Learned estimates of DFT results for materials that may not exist (not calculations)

a rhombohedral Sr$_3$Pt$_8$Ge(10$\bar{1}$1) slab (#160) was studied in ML-r2SCAN meta-GGA, where its surface energy σ equals 1.15 J m-2.
an orthorhombic LaAuTeS(110) slab (#57) was studied in ML-r²SCAN+rVV10, where its surface energy σ equals 0.64 J m-2.
The (110) surface of Pb6MnO8 (Cmcm) was studied in ML-r2SCAN meta-GGA, where its surface energy σ equals 0.20 J m-2.
Within ML-r2SCAN meta-GGA, a tetragonal BaCa$_2$PbSe$_4$(001) slab (#123) is found to have a surface energy σ of 0.36 J m-2.
a monoclinic C$_{15}$H$_{16}$BrNO$_4$(100) slab (#4) was studied in ML-r2SCAN meta-GGA, where its surface energy σ equals 0.04 J m-2.
a trigonal CaHo$_2$Te$_3$(01$\bar{1}$1) slab (#164) was studied in ML-r²SCAN+rVV10, where its surface energy σ equals 0.64 J m-2.
Within ML-r2SCAN meta-GGA, a tetragonal SmCuP$_2$(101) slab (#139) is found to have a surface energy σ of 1.10 J m-2.
Within ML-r²SCAN+rVV10, an orthorhombic Rb$_2$BeTe$_2$(011) slab (#72) is found to have a surface energy σ of 0.27 J m-2.